Values estimated by a neural network for possibly hypothetical materials (not simulated directly)

formula, space group, method, result
Sn4Rh3NiSr2, "P-4m2, tetragonal", ML-DFT-r2SCAN, A^U 1.55
TiMo2CoPd2Al3, Amm2, ML-DFT-r2SCAN, ρ × λ (worst axis) 35.1 ×10⁻¹⁶ Ω m²
In4Cr, "Im-3m, cubic", ML-DFT-r2SCAN, elastic stiffness C11 128 GPa
Ba4Sr4InCo2SiNi, "Cm, monoclinic", ML-DFT-r2SCAN, visible light transmittance of a 10 nm film 41.5 %